ML estimates.

crystal & space group & case & theory & remark & result \\
\hline
Ca4GaIrV2O12 & P-1 & - & ML-r2SCAN+U & - & bulk modulus K 192 GPa \\
LaCuO$_2$(01$\bar{1}$2) [R$\bar{3}$m] on top of HfSiO$_4$(100) [I4$_1$/amd] & - & - & ML-r2SCAN+rVV10 with HSE06 band edges & - & hole barrier from LaCuO$_2$ into HfSiO$_4$ 2.21 eV \\
ThY$_2$C$_3$N$_8$ & C2/m, no. 12 & at a temperature of 300 K & ML-DFT-r2SCAN & - & k$_L$ (no isotope scattering) 5.3 W m-1 K-1 \\
Ga$_2$Ta$_3$N & P4$_1$32, no. 213 & - & ML-r2SCAN+rVV10 & - & bulk modulus K 233 GPa \\
InNaO$_2$ & I4$_1$/amd, no. 141 & - & ML-DFT-r2SCAN & - & shear modulus μ 65 GPa \\
BaCu2SiTe4 & I222 & - & ML-r2SCAN+rVV10 & - & plasma frequency ω$_p$ 0.50 eV \\
Na$_{2}$CoF$_{4}$ & Pbam, No. 55 & - & ML-r2SCAN+U and HSE06 & - & optical dielectric constant 2.03 \\
Pm-3m Ni3Si(100) on P4/nmm Ba2OTe(001) & - & - & ML-r2SCAN+rVV10 with HSE06 band edges & this method failed a lab check & E$_c$ − E$_F$ at the interface 0.19 eV \\
Ba$_2$SnO$_4$(001) [I4/mmm] with a ScPt(110) [Pm$\bar{3}$m] overlayer & - & - & ML-r2SCAN+rVV10 with HSE06 band edges & this method failed a lab check & E$_c$ − E$_F$ at the interface 0.33 eV \\
WZnON$_2$ & Pmc2$_1$, no. 26 & (100) surface plane, from the bulk band edges & ML-DFT-HSE06 & - & ionization potential 6.53 eV \\
β-Ga$_2$O$_3$–β-AlLu$_{0.25}$Ga$_{0.75}$O$_3$ heterointerface grown on β-Al$_{0.5}$In$_{0.5}$GaO$_3$(001) & - & - & an ML model of a dielectric-dependent hybrid with spin–orbit coupling & this method failed a lab check & hole barrier from β-Ga$_2$O$_3$ into β-AlLu$_{0.25}$Ga$_{0.75}$O$_3$ 0.08 eV \\
CuGa$_2$ on an O-terminated diamond(001) substrate & - & - & ML-r2SCAN with HSE06 band edges & this method failed a lab check & E$_c$ − E$_F$ at the interface 3.61 eV \\
SnIn$_7$Al$_7$As$_{16}$ & I$\bar{4}$2d, no. 122 & arsenic-on-indium antisite defect, Δμ at the growth limit of lowest defect ΔH$_f$ & ML-r2SCAN+rVV10 with HSE06 band edges & further charges may be stable & formation energy ΔE$_f$ with the Fermi level at the center of the bandgap 1.30 eV \\
Ag2HgGeTe2S2 & C2 & Li on Hg's site & ML-DFT-HSE06 & further charges may be stable & (0/−1) thermodynamic transition level above the valence band edge 0.04 eV \\
Au$_4$Pt$_5$Ni$_{15}$ & Cmmm, no. 65 & - & ML-DFT-r2SCAN & - & orientation-averaged linear expansion coefficient α(300 K) 12.1 10⁻⁶/K \\
RuAl(110)/ML HfS$_2$ junction & - & - & ML-r2SCAN+rVV10 & - & unrelaxed W$_{sep}$ 1.61 J m⁻² \\
AgCuSr$_{12}$Te$_9$S$_4$ & Pmm2, no. 25 & - & ML-r2SCAN and r2SCAN+rVV10 & - & optical dielectric constant 5.55 \\
ordered In$_{0.5}$Ga$_{0.5}$Sb & P$\bar{4}$m2, no. 115 & - & ML-r2SCAN and r2SCAN+rVV10 & - & static dielectric constant ε$_0$ 17.7 \\
Ga$_2$Zn$_4$V$_3$Y$_2$ & C2/c, no. 15 & (11$\bar{1}$) surface plane & ML-DFT-r2SCAN & - & surface formation energy 1.50 J m⁻² \\
YLiO$_2$ & P2$_1$/c, no. 14 & yttrium–lithium anti-site defect pair, charge: 0 & ML-DFT-r2SCAN & - & energy required to interchange two atoms on nearby lattice sites 2.16 eV \\
Ba$_2$OCN$_2$ & R$\bar{3}$m, no. 166 & oxygen-site vacancy, Δμ at the growth limit of lowest defect ΔH$_f$ & ML-r2SCAN with HSE06 band edges & further charges may be stable & formation energy ΔE$_f$ with the Fermi level at the center of the bandgap -0.62 eV \\
Al0.375Ga0.625As0.9375P0.0625/Al0.875Ga0.125As on InP(110) & - & - & ML-HSE06 with spin–orbit coupling & this method failed a lab check & hole barrier from Al$_{0.375}$Ga$_{0.625}$As$_{0.9375}$P$_{0.0625}$ into Al$_{0.875}$Ga$_{0.125}$As 0.27 eV \\
Be6BBr3F12 & R3m & - & ML-DFT-r2SCAN & - & bulk modulus K 24.2 GPa \\
InGd$_3$Sb$_{12}$O$_{36}$ & Cm, no. 8 & - & ML-DFT-r2SCAN & - & estimated band gap 2.20 eV \\